# A fitted model's guesses for known or invented materials

[ML-r2SCAN+rVV10] NaAlSe2 in Cc, (010) surface: E_vac − E_VBM = 5.58 eV
[ML-HSE06] amorphous Si67Al27La6 oxide (remark: a learned potential made the glass): predicted E_g including tail states = 5.74 eV